Machine-learning estimates, not calculations

According to ML-predicted HSE06, a Re atom occupying a Hf site next to Se substituting for O in polar orthorhombic HfO2 (remark: shallow levels aren't counted) has a ε(-2/-3) referenced to the valence band edge of 5.19 eV.